Machine-learning estimates, not calculations

1. AlN [P63mc], Mn migration by the interstitial mechanism, wurtzite, charge +3: ML-HSE06 migration barrier 2.03 eV
2. GeO2 [P42/mnm], C migration by the vacancy mechanism, rutile, on O's site, paired with a vacancy of O, charge +2: estimated r2SCAN migration barrier 2.54 eV
3. zinc monoselenide, Pd(i) diffusion, +1 charge state: ML-predicted r2SCAN migration barrier 0.26 eV
4. gold, He(i) diffusion: estimated r2SCAN migration barrier 0.16 eV